Approximate values: calculated results with some random noise added.

We consider the Si_Ga–H_i complex in zinc blende GaAs (F-43m), for which the approximate hybrid DFT (HSE06) complex binding energy for neutral pair from neutral constituents (positive means attraction) is about 1.93 eV.
The predicted complex binding energy for neutral pair from neutral constituents (positive means attraction) for the Be_Ga–Te_As complex in CuAu-I ordered GaInAs2 (ordered alloy structure), using approximate hybrid DFT (HSE06), is about 0.77 eV.
The approximate hybrid DFT (HSE06) prediction for the complex binding energy for neutral pair from neutral constituents (positive means attraction) of the Ge_Si–Cr_i complex in Si-I is 0.31 eV.
The approximate hybrid DFT (HSE06) number for the complex binding energy for neutral pair from neutral constituents (positive means attraction) of the Ag_Zn–Cl_O complex in wurtzite ZnO (P6_3mc) is 2.70 eV.
Note on P on S's site next to W on Mo's site in 2H-MoS2 (P63/mmc): complex binding energy for neutral pair from neutral constituents (positive means attraction) with approximate hybrid DFT (HSE06) is 0.1 eV.
Approximate hybrid DFT (HSE06) complex binding energy for neutral pair from neutral constituents (positive means attraction) for the Al_Zr–N_O complex in monoclinic ZrO2 (P2_1/c) (remark: the host may rearrange around Al_Zr–N_O(0)): about 2.68 eV.
For reference, the approximate hybrid DFT (HSE06) complex binding energy for neutral pair from neutral constituents (positive means attraction) for the V_Zr–H_i complex in monoclinic ZrO2 (remark: the host may rearrange around v_Zr–H_i(0); the host may rearrange around v_Zr(0); v_Zr can rearrange into a lower defect) is 5.1 eV.
The approximate hybrid DFT (HSE06) number for the complex binding energy for neutral pair from neutral constituents (positive means attraction) of Ga on Si's site next to P on Si's site in alpha-quartz SiO2 (P3221) is 6.48 eV.
Density functional theory with approximate hybrid DFT (HSE06) puts the complex binding energy for neutral pair from neutral constituents (positive means attraction) for the B_Si–N_C complex in 3C-SiC (F-43m) at about 3.0 eV.
The complex binding energy for neutral pair from neutral constituents (positive means attraction) obtained with approximate hybrid DFT (HSE06) for the N_O–Zr_Ga complex in β-Ga2O3 is about 2.2 eV.
